Estimated by a model fitted to DFT

| Formula | Functional | Remark | Interfacial work of separation [J/m2] |
|---|---|---|---|
| Mo(110) (Im3̄m)/CrO₂(101) (P4₂/mnm) | ML-predicted r²SCAN+rVV10 | - | 3.68 |
| Zr(0001) (P6₃/mmc)/BeO(0001)B (P6₃mc) | ML-predicted r²SCAN+rVV10 | this method failed a lab check: work of separation | 1.64 |
| Ni₃N(0001) (P6₃22)/Ca₅P₃O₁₂F(0001) (P6₃/m) | ML-predicted r²SCAN+rVV10 | this method failed a lab check: work of separation | 0.69 |
| P63/mmc Zn(0001) on P42/mnm IrO2(110) | ML-predicted r²SCAN+rVV10 | - | 2.11 |